Output of a DFT surrogate for possibly hypothetical materials.

At the ML-r2SCAN level, RhAu$_3$Zn$_2$ intermetallic in P-3, trigonal shows a resistivity × MFP along the best axis of 12.2 ×10⁻¹⁶ Ω m².